Similarly, the ML-estimated thermal conductivity k of Cd3Al3As5O20 is 0.52 W m⁻¹ K⁻¹.

Similarly, the ML-estimated thermal conductivity k of Pmmn CrSI is 2.54 W m⁻¹ K⁻¹.